Predictions of a model fitted to DFT for materials that may not exist (not calculations).

[ML-r²SCAN] In₂Ge₃OF₁₂ in #166: electron effective mass = 0.98 m_e
[ML-r2SCAN+rVV10 with HSE06 band edges] Cd₃BeTe₄ in #215, I_Te, under the most favorable growth conditions for the defect (remark: further charges may be stable): formation energy with Fermi level in mid gap = 0.54 eV
[ML-r²SCAN] InTaN in Ima2: predicted band gap = 0.00 eV
[ML-r²SCAN] amorphous Al45Mg33Hf22 oxide (remark: a learned potential made the glass): static dielectric constant = 11.5
[ML-r2SCAN+rVV10 with HSE06 band edges] KMgF₃(100) (Pm-3m) on NaHoS₂(10-14) (R-3m) (remark: 4f levels left out): valence offset (film less substrate) = -4.65 eV
[ML-r2SCAN+rVV10] HfGa₂Cu₃S₇ in #157: bulk modulus = 75 GPa
[ML-r2SCAN+rVV10] Os(0001) on CoSi2(111) (fluorite structure) (remark: this method failed a lab check): work of separation = 4.35 J/m²
[ML-r²SCAN] Hf(Sb₂S₆)₂ in #88 (remark: without LO-TO splitting): highest zone-center phonon = 399 cm-1